Predictions of a model fitted to DFT for possibly hypothetical materials (not simulated directly).

Cu2Sc2O5 (Pna21), Cu and Sc on each other's sites, charge: 0 by ML-DFT-r2SCAN => ΔE for site exchange of a nearby atom pair 1.3 eV
AgZn2ErSe4 (I-42m), Ag and Zn on each other's sites, charge: 0 by ML-DFT-r2SCAN => ΔE for site exchange of a nearby atom pair 0.2 eV
CaZnCo<sub>11</sub>Si<sub>6</sub> (Pm-3m), cobalt–silicon anti-site defect pair, charge: 0 by ML-DFT-r2SCAN => ΔE for site exchange of a nearby atom pair 1.7 eV
GaV3O9 (C2/c), Ga and V on each other's sites, charge: 0 by ML-DFT-r2SCAN => ΔE for site exchange of a nearby atom pair 2.0 eV
K<sub>3</sub>NbO<sub>4</sub> (I-43m), potassium–niobium anti-site defect pair, charge: 0 by ML-DFT-r2SCAN => ΔE for site exchange of a nearby atom pair 3.7 eV
Y2NiGaGe5 (Amm2), Ni and Ge on each other's sites, charge: 0 by ML-DFT-r2SCAN => ΔE for site exchange of a nearby atom pair 1.0 eV
Sc3CoSi3 (Pnma), Co and Si on each other's sites, charge: 0 by ML-DFT-r2SCAN => ΔE for site exchange of a nearby atom pair 1.8 eV
BiInTeO<sub>6</sub> (P312), indium–tellurium anti-site defect pair, charge: 0 by ML-DFT-r2SCAN => ΔE for site exchange of a nearby atom pair 2.3 eV
Ba<sub>4</sub>In<sub>2</sub>O (I4<sub>1</sub>/amd), barium–indium anti-site defect pair, charge: 0 by ML-DFT-r2SCAN => ΔE for site exchange of a nearby atom pair 2.0 eV
SrIn<sub>2</sub>AsP (P6<sub>3</sub>mc), phosphorus–strontium anti-site defect pair, charge: 0 by ML-DFT-r2SCAN => ΔE for site exchange of a nearby atom pair 4.7 eV
Ga6B2C3N4 (R-3m), C and N on each other's sites, charge: 0 by ML-DFT-r2SCAN => ΔE for site exchange of a nearby atom pair -0.3 eV
MoGe3P5 (C2/m), Ge and Mo on each other's sites, charge: 0 by ML-DFT-r2SCAN => ΔE for site exchange of a nearby atom pair 2.5 eV
GaCo<sub>7</sub> (Fmmm), cobalt–gallium anti-site defect pair, charge: 0 by ML-DFT-r2SCAN => ΔE for site exchange of a nearby atom pair -0.1 eV
CsGaBP<sub>2</sub>O<sub>8</sub>(OH) (P2<sub>1</sub>/c), gallium–hydrogen anti-site defect pair, charge: 0 by ML-DFT-r2SCAN => ΔE for site exchange of a nearby atom pair 2.4 eV
Co<sub>3</sub>Cu (Pm-3m), copper–cobalt anti-site defect pair, charge: 0 by ML-DFT-r2SCAN => ΔE for site exchange of a nearby atom pair -0.1 eV
Ir<sub>4</sub>As<sub>3</sub> (Pnma), arsenic–iridium anti-site defect pair, charge: 0 by ML-DFT-r2SCAN => ΔE for site exchange of a nearby atom pair 2.7 eV